Throughout this document, values are a machine-learned model's estimates of what the named functional would produce, not calculations or measurements. Some random noise has been added.

We consider the Li_Ge–Mnᵢ center in Ge, for which the estimated HSE pair binding energy (isolated defects minus complex) for neutral defects is 2.96 eV.
[estimated r²SCAN] The work of separation after relaxation for Cd (0001) bonded to HfO2 (001) (tetragonal zirconia structure) with 13.5 atoms of titanium per square nanometre in between (remark: not checked against measurements) is about 2.1 J/m^2.
Using estimated HSE, we find that the association energy (positive if bound) for neutral pair from neutral constituents for a S–Li defect pair (S_Si–Li_Si) in zinc blende Si0.5Ge0.5 (F-43m, no. 216, ordered mixed crystal) is about 2.10 eV.
At the estimated HSE level, the binding energy of the complex (isolated defects minus complex) for neutral defects for the In_Si-Fᵢ associate in zinc blende SiGe (F4̄3m, an ordered alloy) is about 0.6 eV.
When the Pt2Ge/Si (111) interface with the Ni_i defect (remark: an idealized interface) is treated with estimated r²SCAN, the minimum segregation energy (interface minus semiconductor interior, at the most favourable site) is -1.02 eV.
Estimated r²SCAN | interstitial sodium located at the SiGe (100)/Cr3Ge boundary (remark: an idealized interface) | segregation energy (final minus initial energy as the dopant leaves the semiconductor interior for the best interface site) | about -1.7 eV
In the case of Bi on Ge's site next to interstitial Pd in zinc-blende SiGe (F-43m, an ordered alloy), the binding energy (positive if they attract) (between neutral defects) from estimated HSE is 0.5 eV.
The short answer is that the estimated r²SCAN interfacial segregation energy for a single fluorine interstitial at the plane of contact between TiAl3 and Si (100) (remark: an idealized interface) is about -1.2 eV.
With exchange and correlation described by estimated r²SCAN, the interfacial segregation energy (energy at the preferred interface site, taking the semiconductor interior as zero) for the PtGe/Si (111) interface with substitutional bismuth (remark: an idealized interface) is about -0.6 eV.
Our estimated r²SCAN estimate of the segregation energy (negative when the best interface site is more stable than a site inside the semiconductor) for aluminum substituting for Si sitting between the ErSb film and the Si (110) surface (remark: an idealized interface) is -0.94 eV.
For a substitutional Bi impurity at the B site paired with a substitutional N impurity at the As site (BiB–NAs) in zincblende BAs, the pair binding energy (neutral pair from neutral constituents, positive if bound) expected from estimated HSE is 2.5 eV.
Next is one tungsten atom in an interstitial position at the ScIr/Si (110) interface (remark: an idealized interface), where estimated r²SCAN puts the segregation energy per atom (most stable interface position minus a position inside the semiconductor) at about -1.98 eV.
In the estimated HSE description of Li(i)-Ni(i) in cubic yttrium oxide (Ia-3, cubic), the E_b for neutral defects (positive means attraction) is about 1.22 eV.
